Machine-learning estimates, not calculations

Crystal	Theory	Remark	W_sep [J/m²]
cubic LaSe(100)/tetragonal MgH2(110) interface	estimated r²SCAN+rVV10	this method failed a lab check: work of separation	0.91
film of V(110) on V-ended V3Si(001) (A15 type)	estimated r²SCAN+rVV10	this method has passed no lab check, and failed one on pairs that react	5.03